Surrogate-model predictions

When Sb migration by the interstitial mechanism in GeO2 (space group P42/mnm) (rutile, charge +3) is calculated with surrogate HSE06, the migration barrier is 1.82 eV.
We ran estimated r2SCAN on Mg migration by the vacancy mechanism in ZrO2 (space group P42/nmc) (tetragonal, on Zr's site, paired with a vacancy of Zr, charge -6) and found that its energy barrier for diffusion (excluding formation) is 2.62 eV.
We ran ML-predicted HSE06 on the +4 state of the interstitial C atom in CdTe (space group F-43m) (zinc-blende) and found that its diffusion barrier is 1.32 eV.
We ran ML-estimated HSE06 on Cu(i) with charge +2 in zinc-blende ZnSe and found that its migration barrier is 0.36 eV.